Machine-learning estimates, not calculations

estimated r2SCAN+rVV10 gives a strontium yttrium oxide (001)/GeAsSe(001) stack an ideal work of separation (W_sep) of 0.46 J m⁻².

estimated r2SCAN+rVV10 predicts that a tetrairon nitride (110)/NdCd(100) stack has an ideal work of separation (W_sep) of 3.36 J m⁻².

estimated r2SCAN+rVV10 predicts that a germanium(110)/lanthanum indate (100) stack has an ideal work of separation (W_sep) of 1.44 J m⁻².

estimated r2SCAN+rVV10 predicts that a Ta4AlC3(0001)/gallium phosphide (110) stack (remark: this method failed a lab check: work of separation) has an ideal work of separation (W_sep) of 3.04 J m⁻².

estimated r2SCAN+rVV10 gives P63/mcm Zr5Si3(0001) on P4/mmm FePd(101) an ideal work of separation (W_sep) of 3.3 J m⁻².

estimated r2SCAN+rVV10 gives a V3Sn(100)/silver hexafluorotantalate (001) stack (remark: this method failed a lab check: work of separation) an ideal work of separation (W_sep) of 1.76 J m⁻².

estimated r2SCAN+rVV10 gives aluminum(111) bonded to B-ended CuAl2-structured dimolybdenum boride (001) (remark: this method has passed no lab check, and failed one on pairs that react) a separation work of 3.18 J m⁻².

estimated r2SCAN+rVV10 predicts that R-3m MgAl2Se4(0001) on Pnma Sr3SiO(100) has an ideal work of separation (W_sep) of 0.46 J m⁻².

estimated r2SCAN+rVV10 gives a silver(100)/thallium(III) fluoride (010) stack (remark: this method failed a lab check: work of separation) an ideal work of separation (W_sep) of 1.6 J m⁻².

estimated r2SCAN+rVV10 gives an indium bismuthide (001)/MgAu(100) stack an ideal work of separation (W_sep) of 1.02 J m⁻².

estimated r2SCAN+rVV10 predicts that an indium(101)/sodium chloride (110) stack (remark: this method failed a lab check: work of separation) has an ideal work of separation (W_sep) of 0.31 J m⁻².

estimated r2SCAN+rVV10 gives P6/mmm BaAg5(0001) on F-43m InP(110) (remark: this method failed a lab check: work of separation) an ideal work of separation (W_sep) of 1.26 J m⁻².

estimated r2SCAN+rVV10 gives a LuMg(110)/LaNi2(111) stack an ideal work of separation (W_sep) of 2.2 J m⁻².

estimated r2SCAN+rVV10 gives a titanium monoboride (101)/mercury polonide (100) stack an ideal work of separation (W_sep) of 3.02 J m⁻².

estimated r2SCAN+rVV10 predicts that a NdMg2(111)/tungsten ditelluride (001) stack has an ideal work of separation (W_sep) of 1.34 J m⁻².

estimated r2SCAN+rVV10 predicts that a FeNi3(111)/discandium carbide (0001) stack has an ideal work of separation (W_sep) of 3.9 J m⁻².